Estimates from a network trained on simulations for possibly hypothetical materials (not simulated directly)

When F incorporated on the O sublattice in NASICON-type As3Hf2NaO12 is calculated with ML-DFT-HSE06 (remark: further charges may be stable), the transition level ε(1-/0) measured from the VBM is 3.4 eV.
When the InAs–In0.1875Al0.8125As0.75Sb0.25 heterointerface, strained to InP (001) is calculated with ML-HSE06+SOC (remark: this method failed a lab check), the conduction-band offset (In0.1875Al0.8125As0.75Sb0.25 minus InAs) is 1.1 eV.
When the 1L-PdSe2/Co(0001) interface is calculated with ML-r2SCAN+rVV10, the unrelaxed W_sep is 3.0 J/m2.
We ran ML-RPBE on a (11-20)-oriented surface of PS3Sc8Se4 [R-3m] and found that its DFT (RPBE) adsorption energy for C* is 2.9 eV.
We ran ML-r2SCAN+U on MnC4H4O4·4H2O [P-1] and found that its effective hole mass is 15 m_e.
We ran ML-DFT-r2SCAN on MgSc2Zn3Ag3 [Cccm] and found that its bulk modulus B is 85 GPa.
When a (210)-oriented surface of BiCu [P4/mmm] is calculated with ML-r2SCAN+rVV10, the work function Φ is 4.2 eV.
When Cu2DyMg [I4/mmm] is calculated with ML-DFT-PBEsol (remark: 4f levels left out), the estimated band-gap energy is 0.0 eV.
When the GaAs–Al0.6875Ga0.3125As0.25P0.75 heterointerface, strained to In0.5Al0.5P (001) is calculated with ML-HSE06+SOC (remark: this method failed a lab check), the valence-band offset (GaAs minus Al0.6875Ga0.3125As0.25P0.75) is 0.6 eV.
When Er3Li3S9Sc2 [R-3m] is calculated with ML-DFT-r2SCAN, the electronic contribution to the dielectric constant is 5.5.
We ran ML-DFT-r2SCAN on a (001)-oriented surface of GaInPd [Pnma] and found that its work function Φ is 4.2 eV.
When Ca2ZnTe3 [Cc] is calculated with ML-r2SCAN, quasi-harmonic to first order, the mean linear thermal expansion coefficient at 300 K from r2SCAN is 8 ×10⁻⁶ K⁻¹.
When the S vacancy in GeHo3LiS7 [Pccm] is calculated with ML-DD-RSH-CAM (remark: further charges may be stable; 4f levels left out), the transition level ε(1-/0) measured from the VBM is 3.1 eV.
When a monoclinic TaAs2(100)/cubic LiCl(100) Schottky contact is calculated with ML-r2SCAN+rVV10 with HSE06 band edges (remark: this method failed a lab check), the Schottky barrier to the conduction band is 4.1 eV.
When Y incorporated on the Mg sublattice in L-FMg2N (at the allowed chemical potentials that minimize its formation energy) is calculated with ML-r2SCAN with HSE06 band edges (remark: further charges may be stable), the midgap formation energy is 1.0 eV.
We ran ML-DFT-r2SCAN on As3MgRh6Si [P-6m2] and found that its G-modulus is 63 GPa.